Estimates, from a fitted model

Table. ML-estimated lattice parameter c [Å].
tetragonal AlBa3O4F (I4/mcm, no. 140): 11.91
tetragonal ZnSmSbSe (P4/nmm, no. 129): 11.36
hexagonal RuNbO (P-62m, no. 189): 5.02
rhombohedral Pb2Co3Se2 (R-3m, no. 166): 15.32
rhombohedral AlCu2Sr (R-3m, no. 166): 16.33
trigonal CAlSn2 (P-3m1, no. 164): 11.01
MgP2N4 (R-3): 8.64
CuCo(FeGe)2 (P63/mmc): 5.76
rhombohedral AlMgErO4 (R-3m, no. 166): 20.74
Zn0.3Mn2.7O4 (I41/amd): 12.16
tetragonal Sn2NaBr5 (I4/mcm, no. 140): 15.36
AgNbAsO (P4/nmm): 9.77
rhombohedral TbAgS2 (R-3m, no. 166): 12.06
tetragonal Ca1.9Cu0.1Ga2SiH2O8 (I-4, no. 82): 8.15
tetragonal Na4As2H4SiO9 (P-4, no. 81): 6.83
rhombohedral SIr3Sb7 (R-3c, no. 167): 10.95